Machine-learning estimates, not calculations

We ran estimated r²SCAN+rVV10 on C2/m CuAl(10-1) on I4/mcm Hf2Ge(101) and found that its work of separation is 3.17 J/m². We ran estimated r²SCAN+rVV10 on CuAu (101) on top of NaTaO₃ (120) (orthorhombic perovskite type) (remark: this method failed a lab check: a work of adhesion's change between two substrates) and found that its work of separation is 0.55 J/m². We ran estimated r²SCAN+rVV10 on P6₃/mmc Ru₂B₃ (10-12) deposited on Fm-3m Al (100) and found that its work of separation is 3.87 J/m². We ran estimated r²SCAN+rVV10 on P-6c2 BaTiSi3O9(0001) on Fm-3m CaF2(111) and found that its work of separation is 1.09 J/m². We ran estimated r²SCAN+rVV10 on I4/mcm TiSb₂ (110) deposited on Fm-3m Rh (111) and found that its work of separation is 3.47 J/m². We ran estimated r²SCAN+rVV10 on Pm-3m HfRu (110) deposited on Cmmm Nb₅B₆ (010) and found that its work of separation is 4.65 J/m². When Ag (001) on top of PbWO₄ (001) (scheelite type) is calculated with estimated r²SCAN+rVV10 (remark: this method failed a lab check: a work of adhesion's change between two substrates), the work of separation is 0.63 J/m². We ran estimated r²SCAN+rVV10 on Pm-3m CoGa (110) deposited on P6₃/mmc PtSb (10-10) and found that its work of separation is 1.82 J/m².